Source of all values: a machine-learned model estimating the named method's output, not calculations or measurements. Some random noise has been added.

Our ML-HSE06 hybrid DFT estimate of the binding energy (positive if they attract) (between neutral defects) for the Br_Ge–V_Ge complex in diamond-cubic Ge (Fd-3m) is 2.5 eV.
In the case of the C-Na pair (CGe–NaGe) in diamond-cubic Ge, the association energy for neutral pair from neutral constituents (positive = bound) from ML-HSE06 hybrid DFT is 1.3 eV.
When the complex formed by W replacing Ge and Zr replacing Ge (W(Ge)–Zr(Ge)) in zinc-blende Si₀.₅Ge₀.₅ (F-43m, No. 216, alloy in an ordered configuration) is treated with ML-HSE06 hybrid DFT, the E_bind (neutral defects, > 0 is attractive) is 0.9 eV.
For the Ca<sub>Ge</sub>-Ti<sub>Ge</sub> complex in germanium, we find the ML-HSE06 hybrid DFT binding energy (positive if they attract) (between neutral defects) to be 1.95 eV.
Q: What is the ML-HSE06 hybrid DFT complex binding energy (> 0 is attractive) for neutral defects for the Sc-S pair (Sc_i–S_Ge) in zincblende Si0.5Ge0.5 (ordered alloy structure)? A: 1.9 eV.
In this work, the pair binding energy (energy released on pairing) for neutral defects for a pair made of Ag at a substitutional site and W at a substitutional site (Ag_Ge–W_Ge) in diamond-cubic Ge (Fd-3m, cubic) at the ML-HSE06 hybrid DFT level is 0.64 eV.
Note that the ML-HSE06 hybrid DFT binding energy (positive if they attract) (between neutral defects) for Pd on Si's site next to Sr on Si's site in zinc-blende SiGe (F-43m, an ordered alloy) is 0.7 eV.
For the E_bind (neutral pair from neutral constituents, > 0 is attractive) for H on Ge's site next to interstitial Ru in diamond-cubic Ge (Fd-3m), the ML-HSE06 hybrid DFT value is about 2.2 eV.
The total complex binding energy (summed formation energies of the neutral constituents minus that of the neutral cluster) that ML-HSE06 hybrid DFT assigns to a cluster of one S and one Sb substituted next to a vacancy in diamond-cubic Ge (Fd-3m) is 3.8 eV.
Based on ML-HSE06 hybrid DFT, the association energy (positive if bound) for neutral defects for Cr on Si's site next to interstitial Fe in diamond cubic Si (Fd-3m) is estimated at 1.9 eV.
Entry for a C–Pt defect pair (C_i–Pt_i) in zincblende SiGe (ordered alloy structure): ML-HSE06 hybrid DFT pairing energy for neutral defects (positive if bound) = 1.2 eV.
